Q: What does ML-r2SCAN and r2SCAN+rVV10 give for tetragonal CuInGeS₄ in I4̄?
A: The static k value is 9.4.